Surrogate-model predictions

TaSb2(20-1) on NbP(001)
functional: ML-r2SCAN+rVV10
work of separation: 2.89 J/m^2

ScGe2(010) on Si3Ge(112) [diamond structure (110)]
functional: ML-r2SCAN+rVV10
remark: this method failed a lab check: work of separation
work of separation: 2.29 J/m^2